Rough figures, taken from calculations and perturbed at random.

In the approximate HSE06 description of the (Cu_i + C_Si) complex in quartz (silicon(IV) oxide) (#154) (remark: C_Si–Cu_i can rearrange into a lower defect), the (+1/+2) CTL below the CBM is about 5.8 eV.
The value we adopt for the approximate HSE06 pair binding energy for N_P^{0} + H_i^{-1} → (N_P–H_i)^{-1} (energy cost of separating the pair) of the (H_i + N_P) complex in 3C-gallium monophosphide is about 0.37 eV.
For the (N_i + Ta_Hf) complex in monoclinic hafnium(IV) oxide (#14) (remark: Ta_Hf–N_i can rearrange into a lower defect), we find the approximate r2SCAN (+3/+4) CTL above the VBM to be 0.48 eV.
Going by approximate r2SCAN, the E_b(sol–vac) (attraction positive) for vacancy-mediated Nb diffusion on the Ir sublattice in iridium (#225, fcc) should be about -0.07 eV.
Result for the (Ga_Al + F_O) complex in α-aluminum(III) oxide, approximate PBE0 level, (-1/+1) CTL above the VBM: 7.47 eV.
Turning to the cubic BN(110)/cubic BP(110) interface, the approximate r2SCAN+rVV10 with HSE06 band edges band offset CBM(BN) − CBM(BP) amounts to about 1.3 eV.
For the rhombohedral RbSmO2(10-14)/orthorhombic Cs2S3(110) interface (remark: 4f levels left out), approximate r2SCAN+rVV10 with HSE06 band edges gives the band offset CBM(RbSmO2) − CBM(Cs2S3) as 1.58 eV.
